Estimated by a model fitted to DFT

| Compound | Method | Ideal work of separation [J m⁻²] |
|---|---|---|
| I-4 Ti3Ge(110) on R-3m MoB2(10-11) | ML-r2SCAN+rVV10 | 4.14 |